Compound	Symmetry	Method	Δn at 589 nm
orthorhombic TlGaF3	Cmmm	ML-r2SCAN+U shifted to the HSE06 gap	0.080